Surrogate-model predictions

[surrogate HSE06] monoclinic HfO2 in P21/c, In on Hf's site next to Se on O's site (remark: shallow levels aren't counted): transition level above valence band (+3/+1) = 1.48 eV